Every entry in this file is a machine-learned estimate of what the listed functional would return, not a calculated or measured result. Some random noise has been added.

Here the dopant segregation energy (positive if the dopant prefers the semiconductor interior to every interface site) for N on a host lattice site where PdSi meets Si(110) (remark: an idealized interface) is given by surrogate r2SCAN as about -2.34 eV.
Based on surrogate r2SCAN, the interface segregation energy for one Al atom in an interstitial position at an interface site in the Ni₃Ge/Ge(001) stack (remark: an idealized interface) is estimated at about -3.24 eV.
Density functional theory with surrogate r2SCAN puts the impurity-modified work of separation for the Cu(111)/trigonal boria-type B₂O₃(01-11) junction incorporating 12.8 O atoms per square nanometre (remark: not checked against measurements) at about 0.1 J/m².
The pairing energy (neutral pair from neutral constituents, isolated defects minus complex) for the Pd–Sc complex (Pdᵢ–Scᵢ) in ferroelectric orthorhombic HfO₂, according to surrogate HSE06, is about 1.6 eV.
Q: What is the surrogate r2SCAN segregation energy (energy change on moving the dopant from inside the semiconductor to its most stable interface site) for one Mg atom in place of a host Si atom at the interface that SiGe(001) forms with V₅Si₃ (remark: an idealized interface)? A: -1.34 eV.
The surrogate r2SCAN interfacial dopant segregation energy for Be₅Au on Si(110) with a substitutional Sn atom at the interface (remark: an idealized interface) is -0.89 eV.
Surrogate HSE06 | a vacancy of O next to Na on Hf's site in monoclinic HfO2 (P21/c) | pairing energy for neutral defects (> 0 is attractive) | about 7.7 eV
For the Mn–Mo complex (Mn_{i}–Mo_{i}) in diamond-cubic germanium (Fd-3m), the association energy (energy released on pairing) for neutral defects at the surrogate HSE06 level of theory is 1.9 eV.
For Si_O-Znᵢ in fluorite CeO₂, we find the surrogate HSE06 binding energy (positive if they attract) (between neutral defects) to be about 1.1 eV.
Entry for Co on Si's site next to Fe on Si's site in diamond cubic Si (Fd-3m): surrogate HSE06 pair binding energy (neutral pair from neutral constituents, > 0 is attractive) = 0.6 eV.
Method: surrogate HSE06; property: binding energy (positive if they attract) (between neutral defects); structure: C on Ce's site next to interstitial C in ceria (CeO2) (Fm-3m); value: 6.7 eV.
The surrogate HSE06 functional places the binding energy (neutral defects, energy cost of separating the pair) for the complex formed by a vanadium interstitial defect and a substitutional In impurity at the Al site in corundum (Al2O3) at 1.26 eV.
In this work, the binding energy (positive if they attract) (between neutral defects) for In on Ti's site next to Ni on Ti's site in tetragonal SrTiO3 (I4/mcm) at the surrogate HSE06 level is about 0.1 eV.
Surrogate HSE06 puts the pairing energy (energy released on pairing) for neutral defects for a complex of substitutional nickel on the tungsten site and substitutional phosphorus on the tungsten site (NiW–PW) in 2H-WSe2 (P63/mmc) at about 0.71 eV.
